Calculated results with some random noise added

According to approximate HSE06, the N_i defect next to H at an interstitial site in monoclinic HfO2 (remark: H_i–N_i(-2) can rearrange into a lower defect; the host may rearrange around H_i–N_i(-2); H_i–N_i can rearrange into a lower defect) has a 0/-2 charge-state transition energy above the VBM of 3.2 eV.
According to approximate HSE06, In at a Sn site next to Nb substituting for Sn in rutile SnO2 [P42/mnm] has a binding energy associated with In_Sn(-1) + Nb_Sn(+1) → In_Sn–Nb_Sn(0) of 0.58 eV.